Rough figures, taken from calculations and perturbed at random.

[approximate r2SCAN+rVV10] The interfacial work of separation for the SrP(10-10)/Mg2GeO4(110) interface is about 2.38 J/m2.
The approximate r2SCAN+rVV10 result for the interfacial work of separation of the YZn(100)/Ir4Si5(001) interface is about 3.22 J/m2.
Going by approximate r2SCAN+rVV10, the interfacial work of separation for the CrB(010)/TmAu(110) interface should be about 3.8 J/m2.
Our approximate r2SCAN+rVV10 estimate of the interfacial work of separation for the As2Se3(010)/SiC(110) [F-43m] interface is 1.21 J/m2.
According to approximate r2SCAN+rVV10, the interfacial work of separation for the SnF4(001)/BaMoO4(001) interface equals about 0.5 J/m2.
Evaluating the interfacial work of separation for Pm-3n V3Sn(110) on P42/mnm TaO2(100) with approximate r2SCAN+rVV10 gives 2.94 J/m2.
For the LaTe(100)/TaB2(10-12) interface, the interfacial work of separation expected from approximate r2SCAN+rVV10 is 2.1 J/m2.
Our approximate r2SCAN+rVV10 estimate of the interfacial work of separation for the Fe2O3(01-12)/Zn2PN3(100) interface is 2.52 J/m2.
